Surrogate-model predictions

When the LaZn(110) (Pm$\bar{3}$m)/Ca$_{2}$Ge(011) (Pnma) interface is calculated with surrogate r²SCAN+rVV10 (remark: this method failed a lab check: work of separation), the interface separation energy is 1.29 J/m2.